Rough figures, taken from calculations and perturbed at random.

In the case of hydrogen interstitial migration in bulk 2H-MoS2 (q=+1), the migration barrier (within the (0 0 1) plane) from approximate HSE06 is 0.07 eV.
If you need the hole barrier from the first layer into the second for the Al0.5625Ga0.4375N/In0.3125Al0.6875N heterojunction on GaN(0001) (remark: this method failed a lab check: barrier for holes), approximate HSE06+SOC gives about -0.48 eV.
For a K_Sn-V_O pair in tetragonal SnO, the binding energy (positive if they attract) (between neutral defects) at the approximate HSE06 level of theory is 0.78 eV.
For the Ge/Si0.625Ge0.375 heterojunction on Ge(001), the hole barrier from the first layer into the second at the approximate HSE06+SOC level of theory is about 0.28 eV.
For a Te_As-Te_As pair in ZB GaAs, approximate HSE06 gives the binding energy (positive if they attract) (between neutral defects) as -0.22 eV.
Approximate r²SCAN | Cl-doped Pt at 450 K | free energy of segregation to grain boundaries | -1.2 eV
Approximate HSE06 puts the transition level above valence band (0/-1) for an Al_Y-Al_Y pair in cubic Y2O3 (Ia-3, no. 206) at 4.98 eV.
We report the approximate r²SCAN energy relative to the main interface site (in place of Al, in the second atomic layer of Al0.25Ga0.75As) for a substitutional Sc impurity (Al or Ga site) at the Al0.25Ga0.75As/GaAs(001) interface (1.56×10¹⁴ cm⁻²) as about 0.11 eV.
[approximate r²SCAN] The vacancy formation energy for vacancy-assisted diffusion of substitutional palladium on molybdenum sites in bcc Mo is about 2.80 eV.
Using approximate r2SCAN+rVV10 with HSE06 band edges, we find that the electron barrier for Ru(0001) on MgF2(101) (rutile structure) is 3.80 eV.
